# Predictions of a model fitted to DFT for possibly hypothetical materials

[ML-r²SCAN+rVV10] antifluorite Li2O(111)/hexagonal LaCu2(0001) interface (remark: this method failed a lab check): work of separation = 0.84 J m-2
[ML-r²SCAN+rVV10] P4/mmm CoPt(100) on P42/mnm PbSe2(101), fit 4 (remark: this method failed a lab check): work of separation = 2.35 J m-2
[ML-r²SCAN+rVV10] trigonal Ag2F(10-10)/β-TeO3(11-20) interface (remark: this method failed a lab check): work of separation = 1.56 J m-2
[ML-r²SCAN+rVV10] rosiaite-type PbSb2O6(10-11)/TiSi2(010) (Fddd) interface (remark: this method failed a lab check): work of separation = 2.38 J m-2
[ML-r²SCAN+rVV10] orthorhombic Cu2SnTe3(010)/GeC(110) (F-43m) interface (remark: this method failed a lab check): work of separation = 1.34 J m-2
[ML-r²SCAN+rVV10] rock-salt KF(100)/rhombohedral Sr3P2O8(01-12) interface (remark: this method failed a lab check): work of separation = 0.54 J m-2
[ML-r²SCAN+rVV10] tetragonal HgCdTe2(001) [zincblende (100)]/rhombohedral InSe(0001) interface (remark: this method failed a lab check): work of separation = 0.21 J m-2
[ML-r²SCAN+rVV10] cubic ZrN(100)/orthorhombic V2MoO8(010) interface (remark: this method failed a lab check): work of separation = 3.16 J m-2
[ML-r²SCAN+rVV10] cubic AgBr(110)/hexagonal CdSe(10-10) interface (remark: this method failed a lab check): work of separation = 0.63 J m-2
[ML-r²SCAN+rVV10] cubic SrS(100)/tetragonal Si3Ge(112) [diamond structure (110)] interface (remark: this method failed a lab check): work of separation = 0.60 J m-2
[ML-r²SCAN+rVV10] tetragonal Zr2Ni(101)/cubic LaRh2(100) interface (remark: this method failed a lab check): work of separation = 4.10 J m-2
[ML-r²SCAN+rVV10] Fd-3m MgAl2O4(100) on Pna21 BiInO3(010) (remark: this method failed a lab check): work of separation = 3.12 J m-2
[ML-r²SCAN+rVV10] monoclinic CuAl(10-1)/orthorhombic LaInO3(100) interface (remark: this method failed a lab check): work of separation = 2.04 J m-2
[ML-r²SCAN+rVV10] hexagonal Co(10-10)/cubic SrS(100) interface (remark: this method failed a lab check): work of separation = 1.17 J m-2
[ML-r²SCAN+rVV10] hexagonal Hf5Al3N(10-10)/orthorhombic ScAlN2(110) [wurtzite (10-10)] interface (remark: this method failed a lab check): work of separation = 2.51 J m-2
[ML-r²SCAN+rVV10] P63/mmc La(0001) on Pm-3m NbIr3(111) (remark: this method failed a lab check): work of separation = 3.78 J m-2